Estimated by a model fitted to DFT

| compound | space group | case | functional | migration barrier [eV] |
|---|---|---|---|---|
| HfO2 | Pca21 | Cd migration by the interstitial mechanism, polar orthorhombic, charge +2 | estimated HSE06 | 1.61 |
| tetragonal ZrO2 | - | diffusion of the Se_O-V_O complex, 2+ charge state | ML-predicted r2SCAN | 1.84 |
| 3C-SiC | - | diffusion of the Bi_C-V_C complex, 2- charge state | ML-r2SCAN | 5.2 |
| diamond-cubic Ge | - | diffusion of the Si_Ge-V_Ge complex, neutral charge state | ML-HSE06 | 1.06 |
| diamond-cubic C | - | diffusion of the Mo_C-V_C complex, 2- charge state | ML-estimated r2SCAN | 7.77 |
| LaAlO3 | R-3c | Ta migration by the interstitial mechanism, rhombohedral, charge +3 | ML-r2SCAN | 2.74 |
| fluorite-type NiSi2 | - | diffusion of the C_Si-V_Si complex | surrogate r2SCAN | 1.62 |
| ZnO | P63mc | Si migration by the vacancy mechanism, wurtzite, on Zn's site, paired with a vacancy of Zn, charge -2 | surrogate r2SCAN | 1.92 |
| zinc blende ZnTe | - | interstitial H (H_i) diffusion, 1- charge state | estimated r2SCAN | 0.81 |
| corundum Al2O3 | - | diffusion of the W_Al-V_Al complex, neutral charge state | surrogate r2SCAN | 2.98 |
| YF3 | Pnma | Br migration by the interstitial mechanism, orthorhombic, charge -1 | ML-predicted r2SCAN | 0.77 |
| orthorhombic Si2N2O | - | interstitial Ag (Ag_i) diffusion, 2+ charge state | surrogate HSE06 | 0.65 |
| ordered crystalline InGaZnO4 | - | interstitial Bi (Bi_i) diffusion, 1+ charge state | ML-r2SCAN | 0.9 |
| Si | Fd-3m | Ba migration by the vacancy mechanism, diamond-cubic, on Si's site, paired with a vacancy of Si, charge +2 | ML-estimated r2SCAN | 2.36 |
| InP | F-43m | Pt migration by the interstitial mechanism, zinc-blende, charge 0 | estimated r2SCAN | 0.75 |